Q: What does ML-RPBE give for a (010)-oriented surface of monoclinic NaLi12Cu7Si7S24 (Pm)?
A: The CO adsorption energy (RPBE) is -0.5 eV.

Q: What does ML-RPBE give for a (114)-oriented surface of orthorhombic Sr3Cu4S4 (Immm)?
A: The RPBE ΔE_ads(*S) is -0.7 eV.